All results below come from a machine-learned surrogate that estimates what the named method would give; none is a calculation or measurement. Some random noise has been added.

The cumulative binding energy obtained with ML-HSE06 for a vacant site bordered by three P and one Al in substitutional positions in Si (remark: all defects neutral) is 6.3 eV.
The pairwise binding energy obtained with ML-HSE06 for the Ag interstitial next to Zr occupying one Ge site in germanium (remark: all defects neutral) is 2.07 eV.
In this work, the capture energy (drop in energy on adding one neutral interstitial to the neutral cluster) for a single Ni interstitial attached to a vacancy with three C on neighbouring lattice sites in silicon at the ML-HSE06 level is 2.12 eV.
The table lists the ML-HSE06 defect-pair binding energy for the nearest-neighbour pair of a single Ta atom replacing Ge and a single Zr atom replacing Ge in germanium (remark: all defects neutral) as 1.92 eV.
Note on Ge (Fd-3m) containing the Pt_i defect attached to a monovacancy with three Sb substituted in its first shell: attachment energy (one extra neutral interstitial joining a neutral cluster, positive if bound) with ML-HSE06 is 2.69 eV.
For the defect in Si (Fd-3m) made by adding an extra Co atom between lattice sites to a vacancy decorated with four S on adjacent substitutional sites (remark: all defects neutral), the interstitial trapping energy expected from ML-HSE06 is about 0.5 eV.
Next is a single Mn atom replacing Si directly beside one Ru atom in an interstitial position in SiGe (remark: all defects neutral), where ML-HSE06 puts the pair binding energy at about 1.9 eV.
Here the defect-pair binding energy for a complex of the Sb-on-Si substitution and Fe at an interstitial site at nearest-neighbour separation in Si (remark: all defects neutral) is given by ML-HSE06 as about 0.5 eV.
In the case of the first-neighbour pair formed by Cu on the Si sublattice and Ta at a site normally held by Si in SiGe (F-43m), the complex binding energy (sum of the two neutral formation energies minus that of the neutral pair) from ML-HSE06 is 1.1 eV.
The ML-HSE06 result for the binding energy (drop in energy from two distant neutral defects to one neutral pair) of a defect pair in SiGe, ordered as zinc blende (the real alloy is random) with one F atom in place of a host Si atom next to a single Ga atom replacing Si is about 1.0 eV.
Q: What is the ML-HSE06 overall binding energy for a cluster of one B and one Se substituted next to a vacancy in germanium (remark: all defects neutral)? A: about 2.65 eV.
ML-HSE06 neutral-pair binding energy (positive when the pair is more stable than its separate neutral parts) for substitutional W on the Si site in the first coordination shell of Pd substituting for Ge in SiGe: about 0.56 eV.
